Estimated by a model fitted to DFT

## monoclinic HfO2, defect pair of boron on the hafnium site and rhenium on the hafnium site (B_Hf–Re_Hf)
ML-predicted hybrid DFT (HSE06) results
remark: shallow levels aren't counted
(-3/-2) defect level below the bottom of the conduction band: 0.49 eV

## wurtzite AlN (P63mc), defect pair of arsenic on the nitrogen site and carbon on the nitrogen site (As_N–C_N)
ML-estimated hybrid DFT (HSE06) results
remark: shallow levels aren't counted
(+2/+3) defect level below the bottom of the conduction band: 5.02 eV